Predictions of a model fitted to DFT for possibly hypothetical materials (not calculations):

## BeSe [F-43m], Se vacancy
ML-DFT-r2SCAN results
remark: further charges may be stable
transition level above valence band (0/-1): 3.00 eV